This document contains no calculations or measurements, only machine-learned estimates of what each named method would give. Some random noise has been added.

Going by surrogate HSE06 hybrid DFT, the interstitial trapping energy (energy before capture minus energy after, neutral charge states throughout) for the Ru interstitial attached to a cluster of three Sn substituted next to a vacancy in silicon-I should be 2.3 eV.
With exchange and correlation described by surrogate HSE06 hybrid DFT, the complex binding energy for neutral defects (positive means attraction) for the Co–Sr complex (Co_Si–Sr_Si) in diamond cubic Si is 1.57 eV.
If surrogate r2SCAN meta-GGA is used for the Nb₃Ge (A15)/Si (111) interface with a single Al interstitial (remark: an idealized interface), the resulting interfacial segregation energy (energy at the preferred interface site, taking the semiconductor interior as zero) is about -3.0 eV.
For the solute segregation energy (energy with the dopant at its preferred interface site less that with it in the semiconductor) for an interstitial Cr atom at the buried interface of ZrIr₂ (relaxed from COD 1522490)-covered Si (100) (remark: an idealized interface), the surrogate r2SCAN meta-GGA value is -1.58 eV.
Result for an extra Co atom on the monolayer paired with one Al atom adsorbed on the sheet at nearest-neighbour distance in ML MoTe₂, surrogate HSE06 hybrid DFT level, pairing energy (isolated neutral defects minus neutral pair, positive if bound): 2.46 eV.
Q: What is the surrogate r2SCAN meta-GGA segregation energy for the B interstitial at the interface between Ni₃Sn₄ and Si (100) (remark: an idealized interface)? A: -2.8 eV.
For the (Al_i + Ga_Si) complex in sinoite (disilicon dinitride oxide), the association energy for neutral defects (positive if bound) at the surrogate HSE06 hybrid DFT level of theory is about 5.79 eV.
With surrogate HSE06 hybrid DFT, the interstitial detachment energy (cost of moving the added interstitial far from the cluster, all species neutral) for α-germanium containing one Na atom in an interstitial position attached to the vacancy-dopant cluster S2V is 2.50 eV.
Result for an interstitial Mo atom trapped by a vacancy whose nearest neighbours include four Mg in Ge, surrogate HSE06 hybrid DFT level, attachment energy (one extra neutral interstitial joining a neutral cluster, positive if bound): 2.3 eV.
